ML estimates for possibly hypothetical materials (not calculations).

formula	method	remark	dens. [g/cm3]
SrO-Ga2O3 glass (molar ratio 71:29)	ML-r²SCAN+rVV10	a learned potential made the glass	4.7
ZrO2-HfO2-SiO2-TiO2 glass (molar ratio 62:19:15:4)	ML-r²SCAN+rVV10	a learned potential made the glass	5.7